Rough figures, taken from calculations and perturbed at random

| crystal | symmetry | case | functional | remark | result |
|---|---|---|---|---|---|
| monoclinic HfO2 | - | Sn at a site normally held by Hf directly beside H at an interstitial site | approximate HSE06 | - | ε(-1/-3) − E_V 4.1 eV |
| α-Al2O3 | R-3c | Y on Al's site next to interstitial O | approximate HSE06 | Y_Al–O_i(-2) is lower with its parts further apart | 0/-2 level, VBM-referenced 4.33 eV |
| 4H-SiC | - | complex of boron replacing a carbon atom and a Cl_C substitution | approximate HSE06 | - | ε(+1/0) − E_V 2.44 eV |
| HfZrO4 | Pc | nearest-neighbor pair of La substituting for Zr and F substituting for O, an ordered alloy | approximate HSE06 | F_O–La_Zr(-2) has rearranged away from the named sites; the host may rearrange around F_O–La_Zr(-2) | thermodynamic 0/-2 level above the valence band 5.1 eV |